triclinic Zr4Ga2CoPt [P-1, triclinic] by ML-r2SCAN → plasma frequency 2.20 eV
tetragonal TiTa2Rh [P4mm, tetragonal] by ML-r2SCAN → plasma frequency 4.63 eV
orthorhombic Sr2Rh5Sn4 [Fmmm, orthorhombic] by ML-r2SCAN → plasma frequency 3.36 eV
tetragonal YPdIr3 [I4mm, tetragonal] by ML-r2SCAN → plasma frequency 3.67 eV
monoclinic Ag3Zn6Al [P2_1/m, monoclinic] by ML-r2SCAN → plasma frequency 6.56 eV
La3Fe4Al2 [C2/m] by ML-r2SCAN → plasma frequency 1.88 eV
hexagonal Cu6PtGe2 [P-62m, hexagonal] by ML-r2SCAN → plasma frequency 5.62 eV
cubic Fe2Pd6B [Fm-3m, cubic] by ML-r2SCAN → plasma frequency 2.79 eV